Neural-network predictions for possibly hypothetical materials (not first-principles results).

crystal & space group & functional & elastic constant (C44) [GPa] \\
\hline
SbSi3Sr4 & I4/mcm & ML-DFT (r2SCAN) & 27.5 \\